Estimates for ideal, clean interfaces

crystal, theory, remark, work of separation [J/m^2]
R-3m Y2C(10-14) on R-3m PdCoO2(0001), surrogate r2SCAN+rVV10, -, 4.78
SrIn2P2 (0001)/YSF (0001), surrogate r2SCAN+rVV10, -, 0.8
MgB2 (10-11)/AgI (111)B, surrogate r2SCAN+rVV10, this method failed a lab check: work of separation, 0.93
SrRuO3 (010)/PtGe (011), surrogate r2SCAN+rVV10, -, 1.68